Estimates for ideal, clean interfaces

ML-r2SCAN+rVV10 gives Cu3Au (111) on VC (110) (remark: this method has passed no lab check, and failed one on pairs that react) an ideal work of separation (W_sep) of 3.4 J m⁻².

ML-r2SCAN+rVV10 predicts that TiGa3 (112) with a Bi4Se3 (0001) overlayer has a separation work of 0.8 J m⁻².

ML-r2SCAN+rVV10 predicts that La2O2S (0001) with a HfB2 (0001) overlayer (remark: this method failed a lab check: work of separation) has a separation work of 2 J m⁻².

ML-r2SCAN+rVV10 predicts that SrPd2 (110) with a Hf3AlN (010) overlayer has a separation work of 3.8 J m⁻².